Estimates for ideal, clean interfaces

Compound	Method	Remark	Ideal work of separation [J m⁻²]
SnO (001) (P4/nmm) covered by Li (100) (Im3̄m)	surrogate r2SCAN+rVV10	this method failed a lab check: work of separation	0.55
AlB₂ (0001) (P6/mmm) covered by MgB₂ (0001) (P6/mmm)	surrogate r2SCAN+rVV10	-	5.06
P42/mnm CoGa3(111) on C2/m Ga4GeO8(20-1)	surrogate r2SCAN+rVV10	this method failed a lab check: work of separation	0.87
LiO (112̄0) (P6₃/mmc) covered by La₂Hf₂O₇ (110) (Fd3̄m)	surrogate r2SCAN+rVV10	-	1
FeSi₂ (110) (Cmce) covered by VB₂ (101̄1) (P6/mmm)	surrogate r2SCAN+rVV10	this method failed a lab check: work of separation	3.03
TaSi₂ (101̄0) (P6₄22) covered by ZrSi₂ (010) (Cmcm)	surrogate r2SCAN+rVV10	-	3.37
I41/amd Mo2N(001) on I4/mmm SrGa4(103)	surrogate r2SCAN+rVV10	-	2.43
NdCuS₂ (001) (P2₁/c) covered by RbLuS₂ (101̄4) (R3̄m)	surrogate r2SCAN+rVV10	-	0.52
CsCl (110) (Pm3̄m) covered by Ba₂ZnAs₂ (010) (Ibam)	surrogate r2SCAN+rVV10	-	0.42
CaO₂ (001) (I4/mmm) covered by WSi₂ (001) (I4/mmm)	surrogate r2SCAN+rVV10	this method failed a lab check: work of separation	4.99
LaMg₂ (110) (Fd3̄m) covered by TiN (100) (Fm3̄m)	surrogate r2SCAN+rVV10	-	1.69
Y₃TaO₇ (010) (C222₁) covered by PdCu₃ (100) (Pm3̄m)	surrogate r2SCAN+rVV10	this method failed a lab check: work of separation	1.04
RbDyS₂ (0001) (R3̄m) covered by CaCrO₄ (100) (I4₁/amd)	surrogate r2SCAN+rVV10	-	0.35
KI (100) (Fm3̄m) covered by BAs (110) (F4̄3m)	surrogate r2SCAN+rVV10	-	0.28
SrPd₂ (100) (Fd3̄m) covered by Sc₂C (101̄0) (P3̄m1)	surrogate r2SCAN+rVV10	-	2.89
SrPd₅ (112̄1) (P6/mmm) covered by Zn (0001) (P6₃/mmc)	surrogate r2SCAN+rVV10	-	2.89